Surrogate-model predictions

Q: What does ML-predicted r²SCAN+rVV10 give for MgAu(110) grown on BaB₂Se₆(001) (remark: this method failed a lab check: work of separation)?
A: The work of separation is 0.54 J/m².

Task: estimate the ML-predicted r²SCAN+rVV10 result for Ni₃S₂(011̄2) grown on HfB₂(0001).
Answer: work of separation 4.21 J/m²

Task: estimate the ML-predicted r²SCAN+rVV10 result for Re(0001) grown on Cu₂SnTe₃(010).
Answer: work of separation 2.02 J/m²

Q: What does ML-predicted r²SCAN+rVV10 give for V₅Si₃(100) grown on NaBr(100) (remark: this method failed a lab check: work of separation)?
A: The work of separation is 0.68 J/m².

Task: estimate the ML-predicted r²SCAN+rVV10 result for TaO₂(100) grown on CaMoO₄(112) (remark: this method failed a lab check: work of separation).
Answer: work of separation 1.22 J/m²

Task: estimate the ML-predicted r²SCAN+rVV10 result for bcc W(100) grown on InP(100) (remark: this method failed a lab check: work of separation).
Answer: work of separation 3.64 J/m²

Task: estimate the ML-predicted r²SCAN+rVV10 result for bcc W(111) grown on ZrTe₂(0001).
Answer: work of separation 1.66 J/m²

Q: What does ML-predicted r²SCAN+rVV10 give for C2/c Ta6S(001) on Fm-3m Ir(111)?
A: The work of separation is 5.66 J/m².

Task: estimate the ML-predicted r²SCAN+rVV10 result for PtGe₂(110) grown on PbClF(001) (remark: this method failed a lab check: work of separation).
Answer: work of separation 0.33 J/m²

Q: What does ML-predicted r²SCAN+rVV10 give for Fm-3m Co2MnSi(111) on Im-3m Fe(100)?
A: The work of separation is 4.56 J/m².

Q: What does ML-predicted r²SCAN+rVV10 give for Li(110) grown on MgO(100) (remark: this method failed a lab check: work of separation)?
A: The work of separation is 0.77 J/m².

Task: estimate the ML-predicted r²SCAN+rVV10 result for the Cu(001)/Ni₂B(112) interface (remark: this method has passed no lab check, and failed one on pairs that react).
Answer: work of separation 3.72 J/m²

Task: estimate the ML-predicted r²SCAN+rVV10 result for I41md NbAs(001) on F-43m CdSe(110) (remark: this method failed a lab check: work of separation).
Answer: work of separation 2.11 J/m²

Q: What does ML-predicted r²SCAN+rVV10 give for In(110) grown on TiW(100) [bcc (100)]?
A: The work of separation is 2.99 J/m².

Q: What does ML-predicted r²SCAN+rVV10 give for Ti₂AlN(0001) grown on PdTe₂(0001)?
A: The work of separation is 3.02 J/m².

Task: estimate the ML-predicted r²SCAN+rVV10 result for Ti₃AlC(111) grown on SrCaGe(100) (remark: this method failed a lab check: work of separation).
Answer: work of separation 1.66 J/m²

Q: What does ML-predicted r²SCAN+rVV10 give for YGa₂(101̄1) grown on ScF₃(110) (remark: this method failed a lab check: work of separation)?
A: The work of separation is 1.06 J/m².

Task: estimate the ML-predicted r²SCAN+rVV10 result for Ta₂Ni(101) grown on V(100).
Answer: work of separation 4.91 J/m²

Task: estimate the ML-predicted r²SCAN+rVV10 result for FeNi₃(111) grown on TiGe₂(010).
Answer: work of separation 3.41 J/m²

Q: What does ML-predicted r²SCAN+rVV10 give for Cmc21 Bi2SiO5(110) on I-42d CuInS2(103)?
A: The work of separation is 0.44 J/m².

Q: What does ML-predicted r²SCAN+rVV10 give for Rh(001) on AlF3(01−12) (rhombohedral trifluoride structure) (remark: this method failed a lab check: a work of adhesion's change between two substrates)?
A: The work of separation is 0.45 J/m².

Task: estimate the ML-predicted r²SCAN+rVV10 result for V(110) grown on La₂O₂S(011̄1) (remark: this method failed a lab check: work of separation).
Answer: work of separation 1.86 J/m²

Q: What does ML-predicted r²SCAN+rVV10 give for P-6m2 LiPd(10-10) on F-43m CuI(100) (remark: this method failed a lab check: work of separation)?
A: The work of separation is 0.93 J/m².

Q: What does ML-predicted r²SCAN+rVV10 give for TaS₂(0001) grown on Ta₂Ni(110)?
A: The work of separation is 3.07 J/m².